Na4Cr5O10 (C2/m) by ML-r²SCAN -> electron effective mass 8.1 electron masses
Ag3Sn/AlN(000-1) by ML-r2SCAN with HSE06 band edges (remark: this method failed a lab check) -> electron barrier 3.72 eV